tricalcium divanadate (#71) / ML-r2SCAN+rVV10, quasi-harmonic to first order / mean linear thermal expansion coefficient at 300 K from r2SCAN: 11.2 ×10⁻⁶ K⁻¹